formula; symmetry; theory; result
CuTl2B3S2O6; P2_12_12; ML-hybrid DFT (HSE06); electronic polarisability 26.2 Å³ per formula unit
ordered CaGaBi2Te0.75S5.25; C222; ML-DFT (r2SCAN); predicted least direct gap 0.93 eV